A fitted model's guesses for materials that may not exist (not first-principles results).

Mn$_5$Co$_6$P$_4$ (space group Fmmm, #69) by ML-DFT-r2SCAN => degree of spin polarization of the current 48 %
Zr$_2$TaGe$_2$ (space group P4/mbm, #127) by ML-DFT-r2SCAN => λ × ρ$_0$ 21.4 ×10⁻¹⁶ Ω m²